Calculated results with some random noise added

| Compound | Symmetry | Case | Functional | Remark | Result |
|---|---|---|---|---|---|
| α-Al2O3 | - | Ge-on-Al substitution as a nearest neighbour of the Al vacancy | approximate HSE06 | Ge_Al–v_Al(-4) may not be converged; Ge_Al–v_Al can rearrange into a lower defect; v_Al can rearrange into a lower defect | charge-conserving binding energy for Ge_Al(-1) + v_Al(-3) → Ge_Al–v_Al(-4) -0.43 eV |
| monoclinic HfO2 | - | O vacancy beside Sc on the Hf site | approximate HSE06 | - | binding energy evaluated at the conduction band's bottom -0.13 eV |
| 4H-SiC | - | N_C-F_i complex | approximate HSE06 | - | binding energy in the neutral charge state 3.62 eV |
| baddeleyite (ZrO2) | - | complex of substitutional La on the Zr site and a single H interstitial at nearest-neighbour separation | approximate HSE06 | - | fixed-charge binding energy for La_Zr(0) + H_i(+1) → La_Zr–H_i(+1) -0.1 eV |
| wurtzite GaN | P63mc | nearest-neighbor pair of a P_N substitution and substitutional In on the Ga sublattice | approximate HSE06 | - | +1/0 transition level relative to the CBM (downward) 2.85 eV |
| wurtzite AlN | - | Sc at a site normally held by Al directly beside one Ca atom in place of a host Al atom | approximate HSE06 | - | transition level above valence band (+1/0) 0.8 eV |
| bixbyite In2O3 | - | W_In-Zr_In pair | approximate HSE06 | - | binding energy (attraction positive) for W_In(+3) + Zr_In(+1) → W_In–Zr_In(+4) -1.04 eV |